Output of a DFT surrogate for real and hypothetical materials (not calculations):

With ML-r²SCAN, we obtain for Y3Pd12Sb [P4/mmm] an imaginary part of the interband dielectric function at 2 eV of 19.7.
Calculations on AsBa₂O₂Si [P4̄m2] with ML-r²SCAN+rVV10 yield an imaginary part of the interband dielectric function at 2 eV of 2.06.
Calculations on Sr6Pu2Pa4Be3Bi2P16 [R-3] with ML-r²SCAN yield an imaginary part of the interband dielectric function at 2 eV of 8.4.
Calculations on scandium gallium sulfide (Sc₅GaS₅) [C2/m] with ML-r²SCAN yield an imaginary part of the interband dielectric function at 2 eV of 7.0.
With ML-r²SCAN, we obtain for NdRu₂Ag₂ intermetallic [I4/mmm] an imaginary part of the interband dielectric function at 2 eV of 28.5.
Calculations on TaNi₂Ir intermetallic [I4/mmm] with ML-r²SCAN yield an imaginary part of the interband dielectric function at 2 eV of 26.6.
Calculations on strontium lanthanum manganese boride (Sr₃LaMn₁₆B₄) [P4/mmm] with ML-r²SCAN yield an imaginary part of the interband dielectric function at 2 eV of 16.5.
Calculations on S₅Se₃Sn₇Te₃Y₃ [P4/mmm] with ML-r²SCAN yield an imaginary part of the interband dielectric function at 2 eV of 13.4.
Calculations on Y2Pd4PtSn3 [P-4m2] with ML-r²SCAN yield an imaginary part of the interband dielectric function at 2 eV of 10.5.
With ML-r²SCAN, we obtain for NbCoGa intermetallic [P6₃/mmc] an imaginary part of the interband dielectric function at 2 eV of 28.2.
Calculations on Be4Au2Bi [Im-3m] with ML-r²SCAN yield an imaginary part of the interband dielectric function at 2 eV of 19.1.
With ML-r²SCAN, we obtain for Ca14Bi3Sb3N4 [P4/mmm] an imaginary part of the interband dielectric function at 2 eV of 1.69.
With ML-r²SCAN, we obtain for Ba₃Ag₄Au₂ intermetallic [C2/m] an imaginary part of the interband dielectric function at 2 eV of 12.5.
With ML-r²SCAN, we obtain for Ti₃TaIr₄ intermetallic [I4/mmm] an imaginary part of the interband dielectric function at 2 eV of 25.8.
Calculations on La₂CuGa intermetallic [P4/mmm] with ML-r²SCAN yield an imaginary part of the interband dielectric function at 2 eV of 21.4.
With ML-r²SCAN, we obtain for Rh6AuGa [P4/mmm] an imaginary part of the interband dielectric function at 2 eV of 25.8.